| crystal | space group | theory | formation energy per atom [eV per atom] |
|---|---|---|---|
| Ir2Pb3 | R-3c | ML-optB86b-vdW | 0.13 |